{"formula": "AlSn gate on ZrO₂", "xc": "ML-DFT (r2SCAN)", "remark": "a learned potential made the glass; this method failed a lab check", "gate electrode EWF [eV]": 3.73}
{"formula": "Hf₃Lu gate on HfO₂", "xc": "ML-DFT (r2SCAN)", "remark": "a learned potential made the glass; this method failed a lab check", "gate electrode EWF [eV]": 3.39}
{"formula": "largely disordered Zn₃Cd gate on ZrO₂, with 2 O/nm² at the interface", "xc": "ML-DFT (r2SCAN)", "remark": "a learned potential made the glass; this method failed a lab check", "gate electrode EWF [eV]": 4.24}
{"formula": "SbZr on amorphous Al2O3", "xc": "ML-DFT (r2SCAN)", "remark": "a learned potential made the glass; this method failed a lab check", "gate electrode EWF [eV]": 4.02}
{"formula": "Ir₃Ba gate on Al₂O₃, with 7 O/nm² at the interface", "xc": "ML-DFT (r2SCAN)", "remark": "a learned potential made the glass; this method failed a lab check", "gate electrode EWF [eV]": 3.98}
{"formula": "largely disordered Ru₃Lu gate on Al₂O₃", "xc": "ML-DFT (r2SCAN)", "remark": "a learned potential made the glass; this method failed a lab check", "gate electrode EWF [eV]": 4.01}
{"formula": "Pb₃Nb gate on SiO₂", "xc": "ML-DFT (r2SCAN)", "remark": "a learned potential made the glass; this method failed a lab check", "gate electrode EWF [eV]": 3.99}
{"formula": "CuTa on amorphous ZrO2", "xc": "ML-DFT (r2SCAN)", "remark": "a learned potential made the glass; this method failed a lab check", "gate electrode EWF [eV]": 3.98}
{"formula": "HfV on amorphous HfO2 with 2 O/nm² between them", "xc": "ML-DFT (r2SCAN)", "remark": "a learned potential made the glass; this method failed a lab check", "gate electrode EWF [eV]": 3.56}
{"formula": "Co₃Re gate on SiO₂", "xc": "ML-DFT (r2SCAN)", "remark": "a learned potential made the glass; this method failed a lab check", "gate electrode EWF [eV]": 4.26}
{"formula": "AlCr gate on ZrO₂", "xc": "ML-DFT (r2SCAN)", "remark": "a learned potential made the glass; this method failed a lab check", "gate electrode EWF [eV]": 3.65}
{"formula": "crystalline ZrWN2 on amorphous HfO2", "xc": "ML-DFT (r2SCAN)", "remark": "a learned potential made the glass; this method failed a lab check", "gate electrode EWF [eV]": 4.38}